compound  symmetry  functional  remark  result
Ca2CuZnGeAs  #187  ML-r2SCAN  -  elastic shear modulus 44 GPa
C20H18OS  #4  ML-r²SCANh  without LO-TO splitting  ω_max(Γ) 3146 1/cm